{"compound": "RhPb2 contact on Si(100)", "method": "ML-DFT (r2SCAN)", "interfacial energy σ [J m⁻²]": 0.17}